These calculated values have been blurred a little, so none is exact.

For a vertical ZrSSe/MoSSe heterostructure of monolayers (remark: this method failed a lab check: barrier for holes), approximate r2SCAN+rVV10 with HSE06 band edges gives the valence band discontinuity ΔEv (positive if higher in MoSSe) as 0.48 eV.
The approximate r2SCAN+rVV10 with HSE06 band edges functional places the conduction band discontinuity ΔEc (positive if higher in AuI) for a tetragonal AuI(001)/tetragonal SrHBr(001) heterostructure at -1.5 eV.
Applied to a pair made of a carbon atom occupying a nitrogen lattice site and an oxygen atom occupying a nitrogen lattice site in w-aluminium nitride, approximate HSE06 gives the Ec − ε(+/0) as about 4.32 eV.
Approximate r2SCAN (Ansatz, on VASP's structure) puts the change in electron Schottky barrier height for Ga substituting for Si in atomic plane 1 of the interface between amorphous Ti0.50(Si,Ge)0.50 and Si0.5Ge0.5 (site 1, coordinated by 2 Ge and 2 Si, sample 13) at 0.1 eV.
The approximate HSE06 data give the Eb for neutral pair from neutral constituents (positive means attraction) for a pair made of a silicon atom occupying a zirconium lattice site and a vacancy on the zirconium sublattice in monoclinic zirconium oxide (remark: the host may rearrange around Si_Zr–v_Zr(0); the host may rearrange around v_Zr(0); v_Zr can rearrange into a lower defect) as 1.02 eV.
In approximate r2SCAN+rVV10, the unrelaxed work of adhesion associated with ML MoSSe (S side down) on an Ag(100) electrode is 1.23 J/m2.
Question: For diffusion of the In_Be-V_Be complex in wurtzite beryllia (P63mc, 1- charge state), what is the upper limit of the migration energy for three-dimensional diffusion in approximate r2SCAN? Answer: 2.4 eV.
